Estimated by a model fitted to DFT

crystal  space group  system  functional  remark  result
HfO2  Pca21  Cu_Hf-Mo_Hf complex  ML-predicted HSE06  shallow levels aren't counted  position of the -6/-7 level above the VBM 5.78 eV
4H-SiC  -  nearest-neighbor pair of a Zn atom occupying a C site and Sn on the C site  estimated HSE06  shallow levels aren't counted  thermodynamic +1/0 level above the valence band 0.75 eV